Formula  Space group  Functional  DOS at EF with SOC [per eV per atom]
Al₃RhMg₃Si₂  P6̄2m, #189  ML-DFT-r2SCAN  0.402
Hf2MgTa2Au4F17  Ibam  ML-DFT-r2SCAN  0.082